Estimated by a model fitted to DFT

At the ML-predicted r2SCAN level, interstitial Ni in the +1 charge state in ZrO2 (tetragonal) shows a kinetic barrier to long-range diffusion of 1.72 eV.
At the ML-predicted HSE06 level, O-site As with an adjacent O vacancy, q = +1 in α-Al2O3 shows a migration barrier of 2.78 eV.
According to ML-r2SCAN, the +4 state of Sn interstitial in rhombohedral LaAlO3 has a rate-limiting migration barrier of 2.2 eV.
At the ML-predicted r2SCAN level, Se(O) diffusing via V(O) in the 0 charge state in SiO2 (α-quartz) shows a migration barrier of 4.91 eV.
According to ML-predicted r2SCAN, interstitial B, q = -1 in InGaZnO4 [P2/m] (ordered crystalline) has a kinetic barrier to long-range diffusion of 1.57 eV.
According to estimated r2SCAN, interstitial Nb [+2] in zinc-blende GaP has a hopping barrier for long-range diffusion of 1.75 eV.
At the ML-HSE06 level, vacancy-mediated lutetium diffusion in SiC [P63mc] (4H, on Si's site, paired with a vacancy of Si, charge -1) shows an energy barrier for diffusion (excluding formation) of 4.8 eV.
At the ML-predicted r2SCAN level, Zr(i) [+1] in zinc-blende AlAs shows an energy barrier for diffusion (excluding formation) of 2.11 eV.